Values estimated by a neural network for known or invented materials (not simulated directly)

[ML-r2SCAN+rVV10 with HSE06 band edges] CdP2(100) (Pna21) deposited on Lu2O3(110) (Ia-3): ΔE_v (CdP2 relative to Lu2O3) = 2.27 eV
[ML-HSE06 hybrid DFT] zinc molybdenum oxide ZnMo2O6 (P21/c): high-frequency dielectric constant = 6.31